Provenance: each value below was estimated by a machine-learned model emulating the named method, and none was calculated or measured. Some random noise has been added.

In the ML-estimated r2SCAN description of Pd(111)/β-silicon nitride-type Si3N4(10-10) with 1/4 ML of Al between film and substrate (remark: not checked against measurements), the work of adhesion (energy per area to part the interface into relaxed surfaces, leaving the impurity where the energy is lower) is 3.4 J/m².
For Ru(0001) in contact with Ta2C(01-12) (anti-CdI2 structure) across an interface containing O at 0.79 monolayer coverage (remark: not checked against measurements), the relaxed separation work at the ML-estimated r2SCAN level of theory is 1.09 J/m².
Note that the ML-estimated r2SCAN relaxed separation work (lower of the values for leaving the impurity on the film or on the substrate) for the Tl(0001)/Ti2N(110) (anti-rutile structure) junction incorporating 1.1e15 N atoms per square centimetre (remark: not checked against measurements) is 0.21 J/m2.
Result for the NiAl(110)/Li2O(110) (antifluorite structure) interface with 11.3 atoms of Cl per square nanometre (remark: not checked against measurements), ML-estimated r2SCAN level, impurity-modified work of separation: about 0.3 J/m2.
The film-substrate work of separation (including relaxation, with the impurity remaining on the surface where it is more stable) that ML-estimated r2SCAN+rVV10 assigns to Ir(111) in contact with B-ended TiB2(0001) (aluminium diboride structure) across an interface containing Mn impurities at 5.4e14 cm⁻² (remark: this method has passed no lab check, and failed one on pairs that react) is about 4.2 J/m².
With the ML-estimated r2SCAN functional, the work of separation for the Sb(0001)-on-ZrO2-ended cubic perovskite-type BaZrO3(001) interface carrying 2.4 O atoms per square nanometre (remark: not checked against measurements) works out to about 0.4 J/m².
What does ML-estimated r2SCAN+rVV10 give for the film-substrate work of separation (including relaxation, with the impurity remaining on the surface where it is more stable) of wurtzite-type AlN(11-20) coated with Sb(0001), with an amount of S equivalent to 0.86 ML at the boundary (remark: this method failed its lab check)? 0.4 J/m2.
With exchange and correlation described by ML-estimated r2SCAN+rVV10, the relaxed separation work (lower of the values for leaving the impurity on the film or on the substrate) for an overlayer of Cu(001) on rock salt-type VN(110) with 4.9 atoms of C per square nanometre at the buried interface (remark: this method has passed no lab check, and failed one on pairs that react) is about 2.6 J/m².
